Surrogate-model predictions

Crystal & Method & Remark & Result \\
\hline
Pnnm FeP$_{2}$ (010) on a R-3c TeO$_{3}$ (0001) substrate & surrogate r²SCAN+rVV10 & - & work of separation per unit area 3.62 J m⁻² \\
Pm-3m TlBr(100) on Fd-3m Si(110) & surrogate r²SCAN+rVV10 & - & work of separation per unit area 0.76 J m⁻² \\
I4/mmm MoSi$_{2}$ (001) on a Pm-3m Ca$_{3}$SnO (100) substrate & surrogate r²SCAN+rVV10 & this method failed a lab check: work of separation & work of separation per unit area 1.44 J m⁻² \\
Fm-3m Ag(100) on Pm-3m VRh3(110) & surrogate r²SCAN+rVV10 & - & work of separation per unit area 2.95 J m⁻² \\
Pnma CaSnO$_{3}$ (010) on a Fm-3m BaO (100) substrate & surrogate r²SCAN+rVV10 & - & work of separation per unit area 2.6 J m⁻² \\
Fm-3m YN (100) on a R-3c Ga$_{2}$O$_{3}$ (10-11) substrate & surrogate r²SCAN+rVV10 & - & work of separation per unit area 1.71 J m⁻² \\
Cmcm ScGe (111) on a P6$_{3}$/mmc Ti$_{3}$AlC$_{2}$ (0001) substrate & surrogate r²SCAN+rVV10 & - & work of separation per unit area 3.3 J m⁻² \\
In (101) bonded to WSi$_{2}$ (101) (molybdenum disilicide type) & surrogate r²SCAN+rVV10 & this method has passed no lab check, and failed one on pairs that react & interface separation energy 1.71 J m⁻² \\